# Predictions of a model fitted to DFT (not calculations)

Calculations on Y2Se2Bi in P4/mbm with ML-r²SCAN+rVV10 yield a negative ratio of transverse to axial strain of 0.317.

Calculations on C2H8Cl3AlN in P21/c with ML-r²SCAN+rVV10 yield a negative ratio of transverse to axial strain of 0.297.

With ML-DFT-r2SCAN, we obtain for Ag2GeAs2 in I-42d a negative ratio of transverse to axial strain of 0.342.

Calculations on HfZn2Al3 in Cmmm with ML-DFT-r2SCAN yield a negative ratio of transverse to axial strain of 0.233.

Calculations on Sr2O(CO3) in P212121 with ML-DFT-r2SCAN yield a negative ratio of transverse to axial strain of 0.294.

With ML-DFT-r2SCAN, we obtain for TlCu3ZnS3 in Pmm2 a negative ratio of transverse to axial strain of 0.339.

Calculations on Ba4Ac3AsS7 in P-62m with ML-r²SCAN+rVV10 yield a negative ratio of transverse to axial strain of 0.269.

Calculations on CaZr2Cu2Al2 in R-3m with ML-DFT-r2SCAN yield a negative ratio of transverse to axial strain of 0.245.

Calculations on CaNi4 in I4/m with ML-DFT-r2SCAN yield a negative ratio of transverse to axial strain of 0.302.

With ML-DFT-r2SCAN, we obtain for ZrPtCuSi2 in I-4m2 a negative ratio of transverse to axial strain of 0.306.

Calculations on Ba8In2Al in C2/m with ML-DFT-r2SCAN yield a negative ratio of transverse to axial strain of 0.240.

Calculations on AgFe2S2 in Cmcm with ML-DFT-r2SCAN yield a negative ratio of transverse to axial strain of 0.334.

With ML-DFT-r2SCAN, we obtain for Y3Cu2Bi3Se14I2 in P63 a negative ratio of transverse to axial strain of 0.282.

With ML-DFT-r2SCAN, we obtain for Rh2AlGe in P4/mmm a negative ratio of transverse to axial strain of 0.380.

Calculations on TlCr3O5 in C2/m with ML-DFT-r2SCAN yield a negative ratio of transverse to axial strain of 0.288.

Calculations on VIrRh6 in I4/mmm with ML-DFT-r2SCAN yield a negative ratio of transverse to axial strain of 0.252.